Na21Ca16Mg27Cd8 [P422] was studied in ML-r²SCAN, quasi-harmonic to first order, where its r2SCAN-calculated average linear thermal expansivity at T = 300 K equals 26.1 ×10⁻⁶ K⁻¹.
glassy iron-cobalt-niobium-molybdenum (42 at.% Fe, 37 at.% Co, 11 at.% Nb and 10 at.% Mo) was studied in ML-DFT (r2SCAN) (remark: a learned potential made the glass), where its mass density (ρ) equals 8.56 g/cm3.